Estimates, from a fitted model

Columns: ML-estimated thermal conductivity [W/(m K)]; ML-estimated highest phonon frequency [cm-1]; ML-estimated melting point [kelvin]
Sr3Mn2Zn4Sb6 1.99 210 1200
K3Te4V 0.75 310 900
Cd6Nd2Te13Zn4 0.67 190 1200
Ca2.68Ba0.2Fe0.09Mn0.03Al2Si3O12 6.0 1000 1900
Cd0.82Zn0.18Te 2.35 170 1300
As3KSi2 4.74 470 1100
AsOZn (F-43m, No. 216) 4.19 530 1200
AsBiCu2 15.5 220 790
Sr0.1Ba1.9GeS4 0.94 420 1500
BiNaOSe 0.92 450 1100
Ho1.99Ni0.01O3 8.5 600 2700
Ga3S18Se2WY9 1.21 420 1600
Sc1.11Yb0.89Si2O7 5.0 1100 2200
Ti1.007Se0.05S1.95 4.69 370 1400
Pb0.35Sr0.65Se (Fm-3m, No. 225) 1.05 150 1600
barium diboride (BaB2) 15.4 830 1900
chromium diarsenide (CrAs2) (Pnnm, No. 58) 6.6 320 1300
GeS3Tl2 0.56 400 770
CrCuO 9.4 500 1600
Be13Zr 57 870 1900
Er2La2Yb2Si6O21 3.37 1100 2100
Fe9Se8 4.02 270 1200
As6O7Sr8 1.92 590 1600
GeS8Sn3 2.19 410 980
RbLiMoO4 (Cc) 1.68 940 1000
Ga5O12Yb3 5.9 770 2100
K0.01Ag0.99Cl 0.85 120 710
Al2Cl3I6Rb3 0.382 420 580
Li5AgSn2S7 1.47 430 1000
As10Ca2Co12Mn3 4.40 330 1300
OSeYZn 2.87 520 1700
Tc1.96Re0.04O7 2.90 1100 490